Surrogate-model predictions

Q: What does ML-HSE give for a pair made of Ga incorporated on the Si sublattice and Pt incorporated on the Si sublattice (GaSi–PtSi) in 4H-SiC [P6_3mc, hexagonal]?
A: The binding energy Eb for EF at the CBM (positive means attraction) is -0.85 eV.

Q: What does surrogate HSE give for a pair made of Sc incorporated on the Hf sublattice and an interstitial Mn atom (Sc_Hf–Mn_i) in hafnium zirconium oxide HfZrO4 [Pc, monoclinic] (an ordered alloy)?
A: The binding energy Eb for Sc_Hf^-1 + Mn_i^-2 ⇌ (Sc_Hf-Mn_i)^-3 (positive means attraction) is -0.03 eV.

Q: What does ML-HSE give for a pair made of B incorporated on the Hf sublattice and Ba incorporated on the Hf sublattice (BHf–BaHf) in monoclinic HfO2 [P2_1/c, monoclinic]?
A: The binding energy Eb for Fermi level at the host's own trapped hole's level (positive means attraction) is 0.99 eV.

Task: estimate the ML-HSE result for Se on As's site next to Si on Ga's site in zinc-blende GaAs [F-43m].
Answer: binding energy Eb for EF at the VBM (positive means attraction) -0.57 eV

Task: estimate the ML-predicted HSE result for a pair made of As incorporated on the N sublattice and C incorporated on the N sublattice (AsN–CN) in aluminum nitride AlN.
Answer: binding energy Eb for EF at the CBM (positive means attraction) 0.11 eV

Q: What does ML-estimated HSE give for a pair made of an interstitial Cr atom and an interstitial Mn atom (Cr_i–Mn_i) in Si?
A: The binding energy Eb for EF at the CBM (positive means attraction) is 0.93 eV.

Q: What does surrogate HSE give for a pair made of Mg incorporated on the Ga sublattice and an interstitial Cr atom (Mg_Ga–Cr_i) in gallium nitride GaN?
A: The binding energy Eb for Mg_Ga^-1 + Cr_i^+2 ⇌ (Mg_Ga-Cr_i)^+1 (positive means attraction) is 1.49 eV.

Task: estimate the ML-estimated HSE result for In on Ge's site next to a vacancy of Ge in rutile GeO2 [P42/mnm].
Answer: binding energy Eb for EF at the VBM (positive means attraction) 1.63 eV

Q: What does estimated HSE give for a pair made of Sr incorporated on the Si sublattice and Zr incorporated on the Si sublattice (SrSi–ZrSi) in zinc-blende SiGe (an ordered alloy)?
A: The binding energy Eb for Sr_Si^-1 + Zr_Si^0 ⇌ (Sr_Si-Zr_Si)^-1 (positive means attraction) is 0.11 eV.

Q: What does ML-HSE give for interstitial C next to interstitial H in alpha-Al2O3 [R-3c]?
A: The binding energy Eb for neutral pair from neutral constituents (positive means attraction) is 3.13 eV.

Q: What does surrogate HSE give for a pair made of a substitutional As atom and a substitutional F atom (AsC–FC) in cubic diamond (C)?
A: The binding energy Eb for EF at midgap (positive means attraction) is 3.28 eV.